Estimates from a network trained on simulations for materials that may not exist.

With ML-r2SCAN, we obtain for catamarcaite (Cu₆GeWS₈) a static dielectric constant ε0 of 8.
Calculations on NiInAlO4 [P2221] with ML-r²SCAN+U, with HSE06's ε∞ yield a static dielectric constant ε0 of 10.
Calculations on ZnInGeAs3 [C2221] with ML-r2SCAN yield a static dielectric constant ε0 of 16.
With ML-r2SCAN, we obtain for CaIn₂PtO₆ [R3] a static dielectric constant ε0 of 12.
With ML-r2SCAN, we obtain for RhPTe [P2₁3] a static dielectric constant ε0 of 25.
With ML-r²SCAN and r²SCAN+rVV10, we obtain for Tl₈PoTe₃Se₈ [C2] a static dielectric constant ε0 of 37.
With ML-r2SCAN, we obtain for La2O2(SO4) [C2/c] a static dielectric constant ε0 of 15.
With ML-PBE0, we obtain for Yb₂HfO₅ [Cmcm] a static dielectric constant ε0 of 12.
Calculations on Sr₆TiO₈ [Fm3̄m] with ML-r2SCAN yield a static dielectric constant ε0 of 21.
Calculations on RhAsS [P2₁3] with ML-r2SCAN yield a static dielectric constant ε0 of 20.
Calculations on InGaP₂S₈ [P222] with ML-r²SCAN and r²SCAN+rVV10 yield a static dielectric constant ε0 of 5.6.
Calculations on BiNi₂BP₂O₁₀ [P2₁/m] with ML-r²SCAN+U and HSE06 yield a static dielectric constant ε0 of 11.
Calculations on Sr₂HfSiMoO₉ [P2₁/m] with ML-r2SCAN yield a static dielectric constant ε0 of 16.
With ML-r2SCAN, we obtain for Li2Sn2Se3 [P-1] a static dielectric constant ε0 of 32.
Calculations on KBaHfTaO₆ [R3m] with ML-r2SCAN yield a static dielectric constant ε0 of 51.
Calculations on Rb₂MnCdHgI₆O₂₀ [P222₁] with ML-r2SCAN yield a static dielectric constant ε0 of 10.